Output of a DFT surrogate for real and hypothetical materials (not first-principles results)

ML-HSE06 predicts that Sr2InF7 (Pnma) has a predicted band gap of 7.2 eV. ML-HSE06 + spin-orbit coupling gives In0.125Al0.875Sb/GaAs0.75Sb0.25 on GaSb(001) (remark: this method failed a lab check) a hole barrier from the first layer into the second of -0.2 eV. ML-r2SCAN+rVV10 predicts that C6H7K2ClO9S (P-1) has a mean electron mass of 11 m_e. ML-r²SCAN predicts that CuSnPS (Pca21) has an electronic permittivity by r2SCAN of 13. ML-r²SCAN predicts that SbZr on amorphous SiO2 (remark: a learned potential made the glass) has a unrelaxed work of separation of 0.3 J/m². ML-r²SCAN gives an isolated Ti solute atom in Sn (I4_1/amd) a heat of solution from its element of 0.6 eV. ML-r2SCAN+rVV10 gives amorphous Nb0.78Hf0.22Ox (remark: a learned potential made the glass) a formation energy of -3.0 eV/atom. ML-r2SCAN+rVV10 with HSE06 band edges predicts that the ML PdS2/Au(110) interface (remark: this method failed a lab check) has an electron barrier of 0.5 eV. an ML model of a dielectric-dependent hybrid + spin-orbit coupling predicts that the β-Al0.5In0.5GaO3–β-AlGaO3 heterointerface grown on β-Al1.25Ga0.75O3(−201) (remark: this method failed a lab check) has a hole barrier from the first layer into the second of 0.7 eV. ML-r2SCAN+rVV10 with HSE06 band edges gives BeSe(100) deposited on CuInSe2(103) a valence offset (film less substrate) of -0.7 eV. ML-r2SCAN+rVV10 with HSE06 band edges gives Se replacing Br in Li9Tl3I8Br4 (Immm) (remark: further charges may be stable) a transition level above valence band (+1/0) of 0.7 eV. ML-r²SCAN gives Tl2SiF6 (R-3m) a predicted band gap of 5.6 eV.